Machine-learning estimates, not calculations

[ML-r2SCAN] ZnTe (F-43m), migration of interstitial molybdenum, zinc-blende, charge 0: kinetic barrier to long-range diffusion = 1.05 eV